Estimates for ideal, clean interfaces

We ran surrogate r2SCAN+rVV10 on cubic Na2S (111) with a bcc Ta (111) overlayer (remark: this method failed a lab check: work of separation) and found that its work of separation is 1.73 J/m².
We ran surrogate r2SCAN+rVV10 on cubic CdTe (100) with a cubic TiW (110) [bcc (110)] overlayer (remark: this method failed a lab check: work of separation) and found that its work of separation is 1.91 J/m².
When P63/mmc MnAs(10-10) on Im-3m Mo(100) is calculated with surrogate r2SCAN+rVV10, the work of separation is 3.25 J/m².
When R-3m Ti5Al2C3(0001) on Fm-3m TiN(100) is calculated with surrogate r2SCAN+rVV10, the work of separation is 3 J/m².
We ran surrogate r2SCAN+rVV10 on cubic CsF (110) with a hexagonal TaSi2 (0001) overlayer (remark: this method failed a lab check: work of separation) and found that its work of separation is 0.9 J/m².
We ran surrogate r2SCAN+rVV10 on orthorhombic BaCu2Se2 (101) with a trigonal Ge2As2Te5 (0001) overlayer and found that its work of separation is 0.45 J/m².
When tetragonal Ba4Sb2O (001) with a cubic Ba3SnO (110) overlayer is calculated with surrogate r2SCAN+rVV10 (remark: this method failed a lab check: work of separation), the work of separation is 0.58 J/m².
When hexagonal HfB2 (10-11) with an antifluorite Rh2P (110) overlayer is calculated with surrogate r2SCAN+rVV10, the work of separation is 3.43 J/m².
We ran surrogate r2SCAN+rVV10 on hexagonal Ta4AlC3 (0001) with a β-Ta2N (0001) overlayer and found that its work of separation is 6.08 J/m².
We ran surrogate r2SCAN+rVV10 on orthorhombic NiSi (001) with an orthorhombic Nb3B4 (001) overlayer and found that its work of separation is 4.08 J/m².
When fcc Al (110) with a fcc Th (110) overlayer is calculated with surrogate r2SCAN+rVV10, the work of separation is 2.53 J/m².
When Pm-3m TiIr3(100) on I-4 Ni3P(100) is calculated with surrogate r2SCAN+rVV10, the work of separation is 4.56 J/m².
We ran surrogate r2SCAN+rVV10 on monoclinic NbSe3 (10-1) with a cubic TaN (100) overlayer and found that its work of separation is 1.14 J/m².
When rhombohedral MgCN2 (11-20) with a monoclinic LuNbO4 (010) overlayer is calculated with surrogate r2SCAN+rVV10, the work of separation is 0.94 J/m².
We ran surrogate r2SCAN+rVV10 on tetragonal CaO2 (001) with a cubic BeS (110) overlayer and found that its work of separation is 0.8 J/m².
When trigonal GaPO4 (0001) with a body-centered tetragonal In (101) overlayer is calculated with surrogate r2SCAN+rVV10 (remark: this method failed a lab check: work of separation), the work of separation is 1.48 J/m².
We ran surrogate r2SCAN+rVV10 on tetragonal Ba4As2O (101) with a trigonal Ta2C (01-11) overlayer (remark: this method failed a lab check: work of separation) and found that its work of separation is 1.14 J/m².
When Pm-3m VRh3(110) on P-3m1 Ta2C(01-11) is calculated with surrogate r2SCAN+rVV10, the work of separation is 4.34 J/m².
We ran surrogate r2SCAN+rVV10 on TaN (10-11) [P-62m] with a hexagonal WC (10-10) overlayer and found that its work of separation is 3.71 J/m².
When orthorhombic GeS (001) with a cubic ScSe (100) overlayer is calculated with surrogate r2SCAN+rVV10 (remark: this method failed a lab check: work of separation), the work of separation is 0.51 J/m².
When orthorhombic Sr2SnS4 (100) with an orthorhombic PtGe2 (110) overlayer is calculated with surrogate r2SCAN+rVV10 (remark: this method failed a lab check: work of separation), the work of separation is 0.56 J/m².
When P63/mmc K3As(0001) on Pa-3 MgTe2(100) is calculated with surrogate r2SCAN+rVV10, the work of separation is 0.65 J/m².
We ran surrogate r2SCAN+rVV10 on Pm-3m VIr3(110) on P21/m In6S7(101) (remark: this method failed a lab check: work of separation) and found that its work of separation is 2.62 J/m².
We ran surrogate r2SCAN+rVV10 on orthorhombic GeSe (001) with a SiO2 (001) [P41212] overlayer and found that its work of separation is 1 J/m².